Machine-learning estimates, not calculations

Within ML-r2SCAN+rVV10, a film of fcc Ni(111) on hexagonal LaZn5(10-10) is found to have a work of separation of 3.23 J/m².
Within ML-r2SCAN+rVV10, a film of orthorhombic MgTi2O5(110) on tetragonal Ca4As2O(001) is found to have a work of separation of 0.93 J/m².
C2/m Sr2Ru3O10(100) on Fm-3m Co2MnSi(110) was studied in ML-r2SCAN+rVV10, where its work of separation equals 2.16 J/m².
Within ML-r2SCAN+rVV10, a film of cubic ScPt(110) on ZrSi2-type HfGe2(010) is found to have a work of separation of 2.63 J/m².
Within ML-r2SCAN+rVV10, the N-terminated Ti3AlN(001)–Ce(001) interface (remark: this method has passed no lab check, and failed one on pairs that react) is found to have a work of separation of 2.32 J/m².
Within ML-r2SCAN+rVV10, Im-3m Li(110) on I4/mcm V5Si3(100) is found to have a work of separation of 2.21 J/m².
Fd-3m Ge(111) on R-3m Bi2GeTe4(0001) was studied in ML-r2SCAN+rVV10, where its work of separation equals 0.59 J/m².
a film of orthorhombic P(010) on rhombohedral FeBO3(10-11) was studied in ML-r2SCAN+rVV10, where its work of separation equals 0.37 J/m².
Within ML-r2SCAN+rVV10, Fd-3m LaRu2(111) on Fm-3m CdF2(110) (remark: this method failed a lab check: work of separation) is found to have a work of separation of 1.89 J/m².
Within ML-r2SCAN+rVV10, I4/mcm Ta2B(101) on Pnma GeSe(100) (remark: this method failed a lab check: work of separation) is found to have a work of separation of 2.78 J/m².
Within ML-r2SCAN+rVV10, a film of hexagonal NbAu2(10-11) on hexagonal Hf5Ge3(10-11) is found to have a work of separation of 3.55 J/m².
a film of bcc Li(100) on orthorhombic CaH2(100) was studied in ML-r2SCAN+rVV10 (remark: this method failed a lab check: work of separation), where its work of separation equals 0.84 J/m².
Within ML-r2SCAN+rVV10, a film of hexagonal Co(10-11) on rhombohedral MgCN2(11-20) (remark: this method failed a lab check: work of separation) is found to have a work of separation of 0.98 J/m².
a film of cubic Cu3Au(100) on zircon-type TaBO4(110) was studied in ML-r2SCAN+rVV10 (remark: this method failed a lab check: work of separation), where its work of separation equals 1.29 J/m².
a film of hexagonal WC(10-10) on orthorhombic CaH2(001) was studied in ML-r2SCAN+rVV10 (remark: this method failed a lab check: work of separation), where its work of separation equals 1.54 J/m².
Within ML-r2SCAN+rVV10, a film of orthorhombic KNbO3(010) on tetragonal Cu2WS4(001) is found to have a work of separation of 0.31 J/m².